Surrogate-model predictions

We ran ML-predicted hybrid DFT (HSE06) on a complex of a Sn-for-C substitution and antisite C on the Si sublattice (SnC–CSi) in 4H-SiC (remark: shallow levels aren't counted) and found that its (+/0) defect level above the top of the valence band is 0.95 eV.

We ran ML-estimated hybrid DFT (HSE06) on a complex of an Y-for-Hf substitution and a Ni-for-Hf substitution (YHf–NiHf) in monoclinic HfO₂ in P2₁/c, #14 and found that its E_bind for (Ni_Hf–Y_Hf)⁴⁻ from Ni_Hf³⁻ + Y_Hf⁻ (positive = bound) is -0.45 eV.

When a complex of a Sc-for-Zr substitution and a P-for-Zr substitution (ScZr–PZr) in monoclinic ZrO₂ in P2₁/c, #14 is calculated with surrogate hybrid DFT (HSE06), the E_bind for E_F at midgap (positive = bound) is 0.4 eV.

When Nbᵢ migration in θ-Al₂O₃ (q = +1) is calculated with ML-predicted DFT (r2SCAN), the migration barrier is 0.73 eV.